# ML estimates

Task: estimate the ML-r²SCAN result for SrBeI4 in I41/a (remark: without LO-TO splitting).
Answer: highest zone-center phonon 389 cm⁻¹

Task: estimate the ML-r2SCAN+rVV10 result for Ce<sub>2</sub>GeTe<sub>4</sub> in Fd-3m (remark: without LO-TO splitting).
Answer: highest zone-center phonon 162 cm⁻¹

Q: What does ML-r2SCAN+U give for Mg2V2O7 in C2/m (remark: without LO-TO splitting)?
A: The highest zone-center phonon is 985 cm⁻¹.

Q: What does ML-r²SCAN give for LaMgAl<sub>5</sub>O<sub>10</sub> in P2<sub>1</sub>/c (remark: without LO-TO splitting)?
A: The highest zone-center phonon is 954 cm⁻¹.

Q: What does ML-r2SCAN+U give for MnSc<sub>2</sub>SnO<sub>6</sub> in R3 (remark: without LO-TO splitting)?
A: The highest zone-center phonon is 640 cm⁻¹.

Q: What does ML-HSE06 give for Li2Ca3I8 in C2/m (remark: without LO-TO splitting)?
A: The highest zone-center phonon is 262 cm⁻¹.

Q: What does ML-r²SCAN give for CdGa2O2 in Cmc21 (remark: without LO-TO splitting)?
A: The highest zone-center phonon is 605 cm⁻¹.

Task: estimate the ML-HSE06 result for GeSiH2As4O13 in P21 (remark: without LO-TO splitting).
Answer: highest zone-center phonon 3199 cm⁻¹

Task: estimate the ML-r2SCAN0 result for GaZrF7 in P21 (remark: without LO-TO splitting).
Answer: highest zone-center phonon 706 cm⁻¹

Q: What does ML-r²SCAN give for Ti8FeSiAs7Ir7Ru in P1 (remark: without LO-TO splitting)?
A: The highest zone-center phonon is 345 cm⁻¹.

Q: What does ML-HSE06 give for BeB<sub>2</sub>O<sub>4</sub> in Cc (remark: without LO-TO splitting)?
A: The highest zone-center phonon is 1200 cm⁻¹.

Q: What does ML-r2SCANh give for LiB<sub>2</sub>O<sub>2</sub>N in I-4m2 (remark: without LO-TO splitting)?
A: The highest zone-center phonon is 1157 cm⁻¹.